Machine-learning estimates, not calculations

Fd-3m PrPt2(100) on Pm-3m PrHg(100); surrogate r²SCAN+rVV10; ideal work of separation (W<sub>sep</sub>) 3.26 J/m^2
cubic sodium fluoride (100) covered by tetragonal tungsten trioxide (001); surrogate r²SCAN+rVV10; ideal work of separation (W<sub>sep</sub>) 0.17 J/m^2
monoclinic lutetium pyrosilicate (110) covered by tetragonal Mn<sub>2</sub>Au(001); surrogate r²SCAN+rVV10 (remark: this method failed a lab check: work of separation); ideal work of separation (W<sub>sep</sub>) 1.27 J/m^2
trigonal bismuth phosphate (0001) covered by trigonal titanium diselenide (0001); surrogate r²SCAN+rVV10 (remark: this method failed a lab check: work of separation); ideal work of separation (W<sub>sep</sub>) 0.26 J/m^2
hexagonal Mo<sub>2</sub>GaC(0001) covered by tungsten(100) [Im-3m]; surrogate r²SCAN+rVV10; ideal work of separation (W<sub>sep</sub>) 5.78 J/m^2
monoclinic tantalum trisulfide (10-1) covered by trigonal nickel ditelluride (0001); surrogate r²SCAN+rVV10; ideal work of separation (W<sub>sep</sub>) 0.27 J/m^2
I4/mmm La2BiO2(103) on P63mc PbI2(0001) [4H polytype]; surrogate r²SCAN+rVV10 (remark: this method failed a lab check: work of separation); ideal work of separation (W<sub>sep</sub>) 0.5 J/m^2
Fd-3m HfW2(111) on Fm-3m Li2O(111); surrogate r²SCAN+rVV10 (remark: this method failed a lab check: work of separation); ideal work of separation (W<sub>sep</sub>) 1.76 J/m^2
tetragonal copper(I) sulfide (100) covered by hexagonal yttrium disilicide (10-11); surrogate r²SCAN+rVV10 (remark: this method failed a lab check: work of separation); ideal work of separation (W<sub>sep</sub>) 1.22 J/m^2
P63/mmc Pt2Si3(0001) on Pnma NiGe(101); surrogate r²SCAN+rVV10; ideal work of separation (W<sub>sep</sub>) 2.56 J/m^2
lithium tantalate (11−20) with a ruthenium aluminide (110) overlayer; surrogate r²SCAN+rVV10 (remark: this method failed a lab check: a work of adhesion's change between two substrates); separation work 1.95 J/m^2
barium sulfate (100) with a scandium(0001) overlayer; surrogate r²SCAN+rVV10 (remark: this method failed a lab check: a work of adhesion's change between two substrates); separation work 1.11 J/m^2
orthorhombic copper antimony disulfide (100) covered by cubic nickel oxide (100); surrogate r²SCAN+rVV10; ideal work of separation (W<sub>sep</sub>) 0.74 J/m^2
tetragonal Cr<sub>5</sub>B<sub>3</sub>(112) covered by hexagonal titanium diboride (10-12); surrogate r²SCAN+rVV10; ideal work of separation (W<sub>sep</sub>) 5.05 J/m^2
orthorhombic zirconium pentatelluride (010) covered by trigonal zirconium ditelluride (0001); surrogate r²SCAN+rVV10; ideal work of separation (W<sub>sep</sub>) 0.23 J/m^2
V(110) on SiC(11−20) (4H structure); surrogate r²SCAN+rVV10 (remark: this method failed its lab check); separation work 4.71 J/m^2